ML estimates for possibly hypothetical materials

[ML-r²SCAN+rVV10] Co2TeCl2 [No. 119]: ΔE_f = -0.53 eV atom⁻¹
[ML-DFT (r2SCAN)] GaMo3/a-HfO2 gate stack (remark: a learned potential made the glass; this method failed a lab check): gate electrode EWF = 3.94 eV
[ML-hybrid DFT (HSE06)] La2Sc2AlFe3O12 [P1]: predicted bandgap = 3.41 eV
[ML-hybrid DFT (HSE06)] Y2Mg3P4 [No. 10], C at the P position (remark: further charges may be stable): (0/1-) acceptor level above the valence band = 0.04 eV
[ML-r²SCAN with hybrid band edges] a-Ti0.8Si0.2O2 on top of monolayer MoS2 (remark: a learned potential made the glass; this method failed a lab check): ΔE_c (barrier for electrons) = 0.72 eV
[ML-r²SCAN+rVV10 with HSE06 band edges] P4/nmm BiOF(001) on C2/c Y2SiO5(10-1): E_v(BiOF) - E_v(Y2SiO5) = -0.09 eV
[ML-DFT (r2SCAN)] RhGa on CdTe(001): interfacial energy = 0.91 J/m2
[ML-DFT (r2SCAN)] Zn3IrW [No. 12]: Drude plasma frequency = 3.95 eV
[ML-r²SCAN+rVV10] amorphous Hf63Si17Ni14Zr6 oxide (remark: a learned potential made the glass): density = 7.68 g/cm³
[ML-DFT (r2SCAN)] Ca3PtIn [No. 69]: bulk modulus = 39.8 GPa
[ML-r²SCAN+rVV10] RaHgSe3 [No. 50]: G-modulus = 12.8 GPa
[ML-hybrid DFT (HSE06)] K2Ra2BaO4 [No. 8]: optical permittivity ε_opt = 3.39
[ML-DFT (r2SCAN)] largely disordered SrZr/a-ZrO2 gate stack, with 7 interfacial O atoms per nm² (remark: a learned potential made the glass): work of separation W_sep without relaxation = 3.58 J/m2
[ML-r²SCAN with HSE06 band edges] Sr2ZnO3 [C2/c], Eu on Zn's site, in the growth that favours it most (remark: further charges may be stable): formation energy ΔE_f with the Fermi level at the center of the bandgap = 0.83 eV
[ML-DFT (r2SCAN)] Hf3Ni12Sn [No. 123]: Drude plasma frequency = 1.97 eV
[ML-DFT (r2SCAN)] Mg2CuGe [No. 11]: G-modulus = 34.7 GPa
[ML-DFT (r2SCAN)] Sr12Lu23LaO48 [No. 8]: predicted bandgap = 3.71 eV
[ML-r²SCAN+rVV10 with HSE06 band edges] Pm-3m Cu3Au(100) on P21/c ZrO2(110) (remark: this method failed a lab check): Schottky barrier Φ_n = 1.56 eV
[ML-r²SCAN+U] SrTa2O(AsO4)2 [No. 1]: bulk modulus = 64 GPa
[ML-r²SCAN+rVV10] Mg3Se2S [No. 9]: isotope-pure κ_ph at T = 300 K, averaged over directions (BTE, r2SCAN) = 13.2 W/m·K
[ML-hybrid DFT (HSE06)] Cd3TeO5 [No. 4], Cd vacancy (remark: further charges may be stable): (1+/0) donor level above the valence band = 0.64 eV
[ML-r²SCAN+rVV10] NiC8 [No. 47]: ΔE_f = 0.22 eV atom⁻¹
[an ML model of the study of adsorption in HSE06+D4 (starting from r²SCAN's structures)] Na3Ir2 [No. 15], (11-1) surface plane: adsorption energy of hydrogen from HSE06 with the D4 dispersion correction = -0.64 eV
[ML-r²SCAN+rVV10] Sr2GeO3 [P1]: G-modulus = 35.3 GPa
[ML-DFT (r2SCAN)] indium [No. 139], dilute La impurity: E_sol relative to the pure solute element = -1.88 eV
[ML-r²SCAN, quasi-harmonic to first order] ZrNiBSe [P4/nmm]: direction-averaged linear expansion coefficient α_L(300 K) computed with the r2SCAN functional = 11.2 ppm/K
[ML-DFT (r2SCAN)] lithium potassium tungstate [No. 9], interchange of one W atom and one K atom, charge: 0: total energy change on exchanging the positions of two nearby atoms = 6.47 eV
[ML-DFT (r2SCAN)] Ca3CdS4 [No. 123]: electron effective mass = 0.34 m₀
[ML-r²SCAN with HSE06 band edges] Cu2ZnGeO2S2 [No. 31], In at the Zn position (remark: further charges may be stable): (1+/0) donor level above the valence band = 1.35 eV
[ML-DFT (r2SCAN)] MoSi2 on CdSe(000-1): interfacial energy = 1.83 J/m2
[an ML model of the study of adsorption in HSE06+D4 (starting from r²SCAN's structures)] Sc4CuPdCS [No. 111], (110) surface plane: adsorption energy of oxygen from HSE06 with the D4 dispersion correction = -2.49 eV
[ML-DFT (r2SCAN)] NiHf11O24 [No. 2]: ΔE_f = -3.52 eV atom⁻¹